Estimates for ideal, clean interfaces

formula  functional  remark  work of separation [J/m²]
Cmcm ZrSi(001) on Pm-3m CuAu3(111)  surrogate r2SCAN+rVV10  -  2.77
cubic MgSe (100) on cubic ZnGa2O4 (100)  surrogate r2SCAN+rVV10  -  1.22
monoclinic NbAs2 (10-1) on 3C-Ag (111)  surrogate r2SCAN+rVV10  -  1.51
P4/mmm Sr2Nb5O9(001) on Fm-3m KI(110)  surrogate r2SCAN+rVV10  this method failed a lab check: work of separation  0.5
orthorhombic Nb2C (100) on CuAu-I-type MnPt (101)  surrogate r2SCAN+rVV10  -  3.13
tetragonal BaSrTi2O6 (110) [perovskite (100)] on trigonal Mg3Sb2 (0001)  surrogate r2SCAN+rVV10  -  1.46
face-centered cubic Al (110) on cubic InAs (110)  surrogate r2SCAN+rVV10  this method failed a lab check: work of separation  0.95
CeO2 (110) with a Ca (001) overlayer  surrogate r2SCAN+rVV10  this method failed a lab check: a work of adhesion's change between two substrates  2.2
A15 Cr3Si (111) on orthorhombic CaSc2O4 (100)  surrogate r2SCAN+rVV10  this method failed a lab check: work of separation  1.7
CsCl-type HoRh (100) on hexagonal Sr (10-11)  surrogate r2SCAN+rVV10  -  2.28
hexagonal NbAu2 (10-10) on monoclinic As2Te3 (001)  surrogate r2SCAN+rVV10  this method failed a lab check: work of separation  2.86
L12 NbRh3 (111) on cubic Co2MnSi (110)  surrogate r2SCAN+rVV10  -  4.54
P-3m1 Ta2C(01-11) on R-3m KLaO2(0001)  surrogate r2SCAN+rVV10  this method failed a lab check: work of separation  0.44
tetragonal Mo2B (101) on tetragonal Mn2Au (110)  surrogate r2SCAN+rVV10  -  3.47
hexagonal CrSb (10-10) on body-centered cubic W (110)  surrogate r2SCAN+rVV10  -  3.41
MgCu2-type YPt2 (110) on cubic Li2S (110)  surrogate r2SCAN+rVV10  this method failed a lab check: work of separation  1.32
trigonal ZrTe2 (0001) on antifluorite K2Te (111)  surrogate r2SCAN+rVV10  this method failed a lab check: work of separation  0.24
rhombohedral Sr2NBr (0001) on cubic KBr (110)  surrogate r2SCAN+rVV10  -  0.47
NaCl-type TbAs (100) on rhombohedral NiS (10-11)  surrogate r2SCAN+rVV10  -  1.23
R-3 ZnSnF6(11-20) on P42/mnm TiO2(100)  surrogate r2SCAN+rVV10  -  1.07
cubic TbHg (100) on tetragonal BiOF (001)  surrogate r2SCAN+rVV10  this method failed a lab check: work of separation  2.4
cubic ScPt3 (111) on TiO2 (100) (P4_2/mnm)  surrogate r2SCAN+rVV10  this method failed a lab check: work of separation  1.08
cubic MgPd (110) on orthorhombic AuSn4 (001)  surrogate r2SCAN+rVV10  -  1.7
L12 VRh3 (100) on B1 MgO (100)  surrogate r2SCAN+rVV10  this method failed a lab check: work of separation  1.14